Ti2TcSn4Mo2Ir2 (110) (I4/m); ML-DFT (r2SCAN); surface energy σ 1.24 J/m^2
Zr2U3TiCo9B12 (P-3m1); ML-DFT (r2SCAN); bulk resistivity at room temperature 56 μΩ cm
Cr2Te5As2P10Au (P-3m1); ML-r2SCAN+rVV10; predicted bandgap 0.00 eV
CsLa5SbIr2Pt (P1); ML-DFT (r2SCAN); shear modulus G 14.8 GPa
amorphous Ta51Zr18La16Hf15 oxide; ML-r2SCAN+rVV10 (remark: a learned potential made the glass); Young's modulus 104 GPa
a-Hf20.8Si18.4O25.5N35.3; ML-DFT (r2SCAN) (remark: a learned potential made the glass); static dielectric constant ε0 15.6
Cs3NaMo2O8 (01-11) (P-3m1), from the bulk band edges; ML-DFT (r2SCAN); ionisation energy 5.68 eV
Ca2RhAl3 (Cm); ML-DFT (r2SCAN); shear modulus G 32.7 GPa
La4Cu6H2Pt4Pb (Pm); ML-DFT (r2SCAN); shear modulus G 28.5 GPa
a-As-Te-Se-S (21 at.% Te, 12 at.% Se and 6 at.% S, balance As); ML-r2SCAN with HSE06's shift (remark: a learned potential made the glass; this method failed a lab check); predicted Tauc gap 0.88 eV
CuLaMn2O6 (Cm); ML-r2SCAN+U; K0 180 GPa
Gd2ScGaO6 (P63); ML-DFT (r2SCAN); clamped-ion permittivity ε∞ computed with the r2SCAN functional 4.26